Ta7PRu3Rh4 (I4/mmm, #139)
functional: ML-DFT-r2SCAN
modulus of rigidity (G): 81 GPa

BaNi2P4 (barium nickel phosphide) (P6_222, #180)
functional: ML-r2SCAN+rVV10
modulus of rigidity (G): 56 GPa

Ni2Al3Ge (Fd-3m)
functional: ML-r2SCAN+rVV10
modulus of rigidity (G): 78 GPa

Ti-Ta-Sn compound Ti4TaSn (P4/mmm, #123)
functional: ML-DFT-r2SCAN
modulus of rigidity (G): 50 GPa

Pt7LuSe (I4/mcm)
functional: ML-r2SCAN+rVV10
modulus of rigidity (G): 50 GPa

Mn7Fe2WO12 (manganese iron tungsten oxide) (R-3m, #166)
functional: ML-r2SCAN+U
modulus of rigidity (G): 48 GPa

VCo4Pt (P6/mmm)
functional: ML-DFT-r2SCAN
modulus of rigidity (G): 96 GPa

Zn3Se2S (C2)
functional: ML-r2SCAN+rVV10
modulus of rigidity (G): 32 GPa